cubic Ca₃Al₂Si₃O₁₂ (Ia3̄d), point defect Mn_Al by ML-HSE06 (remark: further charges may be stable) -> trap depth E_c − E_t (0/-1) 3.37 eV
trigonal MnGeO₃(TeO₃) (P3) by ML-r²SCAN+U -> elastic tensor component C12 109 GPa
Zr4TcO10 (P42/mmc) by ML-r2SCAN -> vibrational Helmholtz free energy at 200 K 59.0 meV per atom
HfPdAg (C2/m) by ML-r2SCAN -> ε_2^inter(0.75 eV) 12.0
NiPd5 (Cmmm) by ML-r2SCAN -> product of resistivity and mean free path 7.9 ×10⁻¹⁶ Ω m²
FeB18H48Os2 (P-1) by ML-r²SCAN+rVV10 -> energy of zero-point lattice vibrations 209 meV per atom
antiperovskite Ti₃AlN (110) on top of orthorhombic Bi₂TeO₅ (100) by ML-r²SCAN+rVV10 -> interface dipole barrier -0.44 eV
tetragonal PmYIr₂Pd₂Pb₂ (P4̄) by ML-r2SCAN -> Fermi-level density of states 0.515 per eV per atom
rhombohedral Cu₂VSbO₆ (R3) by ML-r2SCAN -> largest sphere-integrated spin magnetisation 1.16 μ_B
tetragonal TiAlInPd₂ (I4/mmm) by ML-r2SCAN -> Debye temperature T_D 323 K
orthorhombic ErPtSi (Pmmn) by ML-r2SCAN -> 400–700 nm absorption cross section per volume of a sphere in water in the small-particle limit 15.4 μm²/μm³
orthorhombic PtPd₂W₆ (Pnma) by ML-r2SCAN -> product of resistivity and electron mean free path along the least favourable axis 25.5 ×10⁻¹⁶ Ω m²
orthorhombic Sr₄Zr₃SnO₁₂ (Cmmm), at 300 K by ML-r2SCAN -> four-phonon percentage of the total scattering rate of heat-carrying phonons 21.3
tetragonal Ga₄P₃As (I4̄2m), at 300 K by ML-r²SCAN+rVV10 -> median phonon MFP for thermal transport 476 nm
rhombohedral beryllium orthovanadate (R3) by ML-r²SCAN + SOC -> CB spin-splitting coefficient α 0.0546 eV Å
tetragonal CaScIr₄Si₄ (P4/mmm) by ML-r2SCAN -> mean sound velocity v_m 3.56 km/s
triclinic Pr₁₂Si₅Se₂₈ (P1) by ML-r²SCAN+rVV10 and r²SCAN -> wavenumber of the highest-lying longitudinal polar phonon 471 1/cm
VCo6Ge6 (P6/mmm) by ML-r2SCAN -> elastic tensor component C33 390 GPa
tetragonal La₂AgLu₃Sn₄ (P4̄m2) by ML-r2SCAN -> reflectivity (550 nm) 48.3 %
RbV2PuO6 (P21/c) by ML-r²SCAN shifted to the HSE06 gap -> constringence 8.1
triclinic C₁₆H₂₆O₂S₂ (P1̄) by ML-r²SCAN + SOC -> VB spin splitting 0.00 meV
orthorhombic La₂AcAsS₅ (Pmc2₁) by ML-r2SCAN -> κ_L,min 0.606 W/m·K
tetragonal LiTlPdI₄ (I4̄) by ML-r²SCAN+U+rVV10 -> ρ_calc 5.45 g/cc
Ca4Se3Cl2 (R-3m) by ML-r²SCAN+rVV10 -> cohesive energy 4.60 eV/atom